Properties predicted by machine learning (not simulated directly)

formula, space group, case, theory, remark, result
tantalum molybdenum silicide (Ta2MoSi), "P4_2/n, #86", -, ML-r2SCAN, -, formation enthalpy -0.44 eV per atom
"InxAl1−xN (x = 0.0625)/AlxGa1−xN (x = 0.6875), strained to GaN (0001)", -, -, ML-HSE06+SOC, this method failed a lab check, CBO (Al0.6875Ga0.3125N relative to In0.0625Al0.9375N) -0.16 eV
ZnGa2GeP4, "I-42m, #121", "germanium antisite on the gallium site, in the growth limit that most favours this defect", ML-r2SCAN with HSE06 band edges, further charges may be stable, ΔH_f (E_F = E_VBM + E_g/2) 0.31 eV
Na(110) on KMgF3(110) (cubic perovskite structure), -, -, ML-r2SCAN+rVV10 with HSE06 band edges, -, n-type Schottky barrier 1.96 eV
Sr0.5Pb0.5SnO3/PbSnO3 on PbSnO3(001), -, -, an ML model of a dielectric-dependent hybrid+SOC, this method failed a lab check, CBO (PbSnO3 relative to Sr0.5Pb0.5SnO3) -0.09 eV
Co2MgBi, P4/mmm, (001) surface, ML-r2SCAN, -, work function Φ 4.14 eV
La2MgTe4, I-42d, (100) surface, ML-r2SCAN+rVV10, -, ionization energy 4.98 eV
a-Ti0.9Sc0.1S1.95/Si, -, -, ML-r2SCAN with hybrid band edges, a learned potential made the glass; this method failed a lab check, conduction-edge offset (Ti0.9Sc0.1S1.95 relative to Si) 0.52 eV
V3MnPd12, P4/mmm, -, ML-r2SCAN, -, direction-averaged coefficient of linear thermal expansion (CLTE) at 300 K 12.0 ppm/°C
amorphous Si62N38 oxide, -, -, ML-r2SCAN+rVV10, a learned potential made the glass, Young's modulus 62 GPa
Pd(110)/hexagonal MoS2(0001), -, -, ML-r2SCAN+rVV10 with HSE06 band edges, this method failed a lab check, n-type Schottky barrier 0.68 eV
(100)-oriented CdZnGe2Sb4 surface, "I-4, #82", -, an ML model of the study of adsorption in HSE06+D4 (starting from r2SCAN's structures), -, HSE06-D4 adsorption energy of CO -0.49 eV
Si2TeS2, "Cc, #9", -, ML-r2SCAN+rVV10, -, CBM effective mass 1.11 m_e
(001)-oriented intermetallic Rh6CuIn5 surface, "Cmmm, #65", -, ML-RPBE, -, E_ads of CH3 (RPBE) 1.00 eV
LiI(111) on rhombohedral LaAlO3(01-12), -, -, ML-r2SCAN+rVV10 with HSE06 band edges, -, VBO (LiI relative to LaAlO3) 0.59 eV
"AlxGa1−xSb (x = 0.0625)/AlP, strained to GaSb (001)", -, -, ML-HSE06+SOC, this method failed a lab check, CBO (AlP relative to Al0.0625Ga0.9375Sb) -0.53 eV